Rh5 Sb1 Sc1 (space group P4/mmm, no. 123), (112) face by ML-r2SCAN -> electron work function 4.55 eV
Ge1 Mo1 Sc1 (space group P6̄2m, no. 189), (101̄3) face by ML-RPBE -> electron work function 3.74 eV